Surrogate-model predictions for known or invented materials (not simulated directly):

At the ML-r2SCAN level, a film of V3Bi on a-SiO2 (remark: a learned potential made the glass; this method failed a lab check) shows an effective gate work function φm,eff of 4.16 eV. At the ML-r2SCAN level, a film of SrNi on a-ZrO2 (remark: a learned potential made the glass; this method failed a lab check) shows an effective gate work function φm,eff of 3.57 eV. At the ML-r2SCAN level, a film of crystalline Re on a-HfSiO4 (remark: a learned potential made the glass; this method failed a lab check) shows an effective gate work function φm,eff of 4.65 eV. At the ML-r2SCAN level, a film of CdHf on a-SiO2 (remark: a learned potential made the glass; this method failed a lab check) shows an effective gate work function φm,eff of 3.70 eV.